Estimates for ideal, clean interfaces

Q: What does ML-estimated r2SCAN+rVV10 give for a Ni₃N(112̄1)/tetragonal MoO₂(100) junction?
A: The work per unit area to separate the interface into two free surfaces is 1.53 J/m².

Q: What does ML-estimated r2SCAN+rVV10 give for Li(110) on ruthenium diboride-structured OsB₂(210) (remark: this method has passed no lab check, and failed one on pairs that react)?
A: The reversible work per unit area to separate the interface into two free surfaces is 2.66 J/m².